Machine-learning estimates, not calculations

He in interstitial configuration in the +2 charge state in Ga2O3 (β-phase) was studied in ML-estimated r2SCAN, where its activation energy for migration equals 0.86 eV.
Within surrogate r2SCAN, vanadium migration by the interstitial mechanism in GaP (F-43m) (zinc-blende, charge +4) is found to have a migration barrier of 1.88 eV.
The O_Ag–V_Ag complex in Ag (Fm-3m) (fcc) was studied in surrogate r2SCAN, where its rate-limiting migration barrier equals 0.51 eV.
Diffusing Co interstitials [0] in Al2O3 (R-3c) (corundum) was studied in surrogate r2SCAN, where its migration barrier equals 1.7 eV.
Within ML-predicted r2SCAN, mobile interstitial S carrying total charge -2 in bixbyite Y2O3 is found to have an activation energy for migration of 1.71 eV.
Vanadium interstitial migration in rhombohedral YOF (q = +5) was studied in estimated HSE06 hybrid DFT, where its migration barrier equals 2.35 eV.
Within ML-r2SCAN, As migration by the interstitial mechanism in C (Fd-3m) (diamond-cubic, charge -1) is found to have a migration barrier of 4.15 eV.
N_O–V_O pair, q = +1 in HfO2 (monoclinic) was studied in ML-r2SCAN, where its migration barrier equals 2.27 eV.
P interstitial in charge state -1 in zinc-blende GaSb was studied in ML-predicted r2SCAN, where its migration barrier equals 0.82 eV.
The interstitial C atom in charge state +2 in Ge (diamond-cubic) was studied in ML-estimated r2SCAN, where its kinetic barrier to long-range diffusion equals 0.67 eV.
The P_As–V_As complex [-3] in AlAs (zinc-blende) was studied in ML-estimated r2SCAN, where its kinetic barrier to long-range diffusion equals 2.75 eV.
Within ML-estimated HSE06, mobile interstitial Ru in charge state +4 in SiC (P63mc) (4H) is found to have a migration energy of 3.16 eV.
The -5 state of Al_Zr bound to a nearest-neighbour Zr vacancy in tetragonal ZrO2 was studied in surrogate r2SCAN, where its migration energy equals 2.67 eV.
Migration of interstitial lanthanum in Cu2O (Pn-3m) (cuprite, charge +3) was studied in surrogate r2SCAN, where its energy barrier for diffusion (excluding formation) equals 0.9 eV.
Within ML-estimated r2SCAN, O in interstitial configuration in Al (Fm-3m) (fcc) is found to have a migration barrier of 0.88 eV.
Within surrogate HSE06, Br(i)(-1) in SiO2 (α-quartz) is found to have a migration barrier of 0.25 eV.
Within estimated r²SCAN, interstitial vanadium diffusion in zircon-type ZrSiO₄ (No. 141) (q = +3) is found to have a migration barrier of 0.62 eV.
Pd in interstitial configuration in charge state +3 in rutile SnO2 was studied in surrogate HSE06, where its diffusion barrier equals 0.9 eV.
Within ML-estimated r2SCAN, mobile interstitial Nb with charge +5 in InGaZnO4 (P2/m) (ordered crystalline) is found to have a hopping barrier for long-range diffusion of 1.64 eV.
Within estimated r2SCAN, interstitially diffusing Ru with charge +1 in BAs (F-43m) (zinc-blende) is found to have a rate-limiting migration barrier of 1.93 eV.
Within ML-HSE06, Nb in interstitial configuration [+1] in HfSiO4 (I41/amd) (zircon-type) is found to have a migration enthalpy of 0.73 eV.
Within ML-predicted HSE06, Pt_int in charge state 0 in TiO2 (rutile) is found to have an energy barrier for diffusion (excluding formation) of 1 eV.
Within estimated r2SCAN, Cr interstitial in charge state +3 in CaF2 (Fm-3m) (fluorite-type) is found to have a kinetic barrier to long-range diffusion of 2.36 eV.
Within estimated r2SCAN, vacancy-assisted C on N sites (with V_N) with charge 0 in Si3N4 (P63/m) (β-phase) is found to have a migration barrier of 5 eV.